{"formula": "Mn₈RuS₈ (manganese ruthenium sulfide)", "sg": "Fm3̄m, no. 225", "xc": "ML-r2SCAN meta-GGA", "remark": "without LO-TO splitting", "highest-frequency Γ mode without LO–TO splitting [cm^-1]": 324}
{"formula": "Cu3HfS4", "sg": "Pmn21", "xc": "ML-r2SCAN meta-GGA", "remark": "without LO-TO splitting", "highest-frequency Γ mode without LO–TO splitting [cm^-1]": 384}
{"formula": "Lu₂TeS₂", "sg": "C2/m, no. 12", "xc": "ML-r2SCAN+rVV10", "remark": "without LO-TO splitting", "highest-frequency Γ mode without LO–TO splitting [cm^-1]": 309}
{"formula": "NaLiCa₈O₉ (sodium lithium calcium oxide)", "sg": "P2₁/m, no. 11", "xc": "ML-HSE06 hybrid DFT", "remark": "without LO-TO splitting", "highest-frequency Γ mode without LO–TO splitting [cm^-1]": 551}
{"formula": "NiV₂Cl₁₂ (nickel vanadium chloride)", "sg": "P1̄, no. 2", "xc": "ML-r2SCAN+U+rVV10", "remark": "without LO-TO splitting", "highest-frequency Γ mode without LO–TO splitting [cm^-1]": 427}
{"formula": "BaLu₂O₄ (barium lutetium oxide)", "sg": "Pnma, no. 62", "xc": "ML-r2SCANh", "remark": "without LO-TO splitting", "highest-frequency Γ mode without LO–TO splitting [cm^-1]": 592}
{"formula": "Mg₇Zr₇Sc₇MoN₂₃", "sg": "R3̄m, no. 166", "xc": "ML-r2SCAN meta-GGA", "remark": "without LO-TO splitting", "highest-frequency Γ mode without LO–TO splitting [cm^-1]": 701}
{"formula": "MgSi₁₁C₁₁", "sg": "P3m1, no. 156", "xc": "ML-r2SCAN meta-GGA", "remark": "without LO-TO splitting", "highest-frequency Γ mode without LO–TO splitting [cm^-1]": 972}